These calculated values have been blurred a little, so none is exact

[approximate HSE06] α-Al2O3 [R-3c], C_O-Ca_Al complex: pair binding energy (C_O(0) + Ca_Al(-1) → C_O–Ca_Al(-1)) = 0.24 eV